Note: every value here is a machine-learned estimate of the named method's result; none was calculated or measured. Some random noise has been added.

At the ML-estimated r2SCAN meta-GGA level, the dopant segregation energy for the Zn_i defect at the buried interface of Mg-covered Si(110) (remark: an idealized interface) is -2.0 eV.
The table lists the ML-estimated HSE06 hybrid DFT binding energy for neutral pair from neutral constituents (positive if bound) for P on Si's site next to interstitial Ru in Si2N2O (Cmc21) as 2.23 eV.
Evaluating the binding energy (positive if they attract) (between neutral defects) for Cd on Ge's site next to Ru on Ge's site in diamond-cubic Ge (Fd-3m) with ML-estimated HSE06 hybrid DFT gives about 0.06 eV.
Next is the defect in diamond cubic Si (Fd-3m) made by adding the Li interstitial to the dopant-decorated vacancy NV (remark: all defects neutral), where ML-estimated HSE06 hybrid DFT puts the stepwise interstitial binding energy at about 2.7 eV.
The short answer is that the ML-estimated HSE06 hybrid DFT binding energy (positive if they attract) (between neutral defects) for a substitutional ruthenium atom adjacent to interstitial zirconium in diamond-cubic germanium (#227) is 1.9 eV.
